Estimates, from a fitted model

For each compound: ML-estimated elastic stiffness c_33 [GPa]; ML-estimated volume per atom [Å³ per atom]; ML-estimated highest optical phonon frequency [cm⁻¹]; ML-estimated room-temperature thermal conductivity [W/(m K)]; ML-estimated incompressibility [GPa]
ZnBrF | 40.1, 19.9, 406, 1.93, 32.4
Nb3P5 | 321, 15.8, 449, 12.2, 177
Sr2FeCl2F5 | 77, 17.3, 550, 2.02, 49.0
RuC6 (P6/mmm) | 272, 8.9, 1452, 62, 195
OSb | 69, 18.1, 561, 3.54, 37.7
Li4Lu3V3B8O26 | 165, 10.5, 1348, 4.07, 93
SeS2 | 60, 26, 430, 2.19, 10.8
Ba3CrCl2F7 | 76, 18.3, 531, 1.19, 47.2